Values estimated by a neural network for known or invented materials (not calculations):

Fd-3m Si(110) on I-42d CuInSe2(110) by ML-r2SCAN+rVV10 with HSE06 band edges → valence offset (film less substrate) 0.36 eV
SrHfO3 (010) with a Te2SO7 (010) overlayer by ML-r2SCAN+rVV10 with HSE06 band edges → valence offset (film less substrate) -2.87 eV
Cs2PtC2 (10-10) with an AlAs (110) overlayer by ML-r2SCAN+rVV10 with HSE06 band edges → valence offset (film less substrate) -1.62 eV
BaCu2O2 (001) with a CaNb2O6 (100) overlayer by ML-r2SCAN+rVV10 with HSE06 band edges → valence offset (film less substrate) -2.56 eV